Properties predicted by machine learning for real and hypothetical materials (not simulated directly).

- Ca₂In contact on c-BN(001): ML-r²SCAN with HSE06 band edges (remark: this method failed a lab check) Schottky barrier to the conduction band 3.4 eV
- Ba₃La/a-SiO₂ gate stack: ML-r2SCAN meta-GGA (remark: a learned potential made the glass) unrelaxed W_sep 3.1 J/m^2